Estimated by a model fitted to DFT

According to ML-r²SCAN+rVV10, cubic Si(110)/orthorhombic Sb2S3(100) has a separation work of 1.44 J/m². According to ML-r²SCAN+rVV10, cubic YH2(110)/TiSi2(021) (Cmcm) has a separation work of 2 J/m². According to ML-r²SCAN+rVV10, L12 ScRh3(100)/olivine-type Ca2GeO4(010) (remark: this method failed a lab check: work of separation) has a separation work of 1.19 J/m². At the ML-r²SCAN+rVV10 level, orthorhombic CoGe2(201)/cubic ScPt(110) shows a separation work of 2.52 J/m². According to ML-r²SCAN+rVV10, tetragonal TiAl(001)/tetragonal WB(112) has a separation work of 5.27 J/m². At the ML-r²SCAN+rVV10 level, cubic YPt3(110)/monoclinic Ba2ZnO3(010) (remark: this method failed a lab check: work of separation) shows a separation work of 1.11 J/m². At the ML-r²SCAN+rVV10 level, bcc Cr(100)/cubic RbGeI3(100) (remark: this method failed a lab check: work of separation) shows a separation work of 1.18 J/m². At the ML-r²SCAN+rVV10 level, tetragonal MnO2(100)/α-Mg3Sb2(10-11) shows a separation work of 1.41 J/m².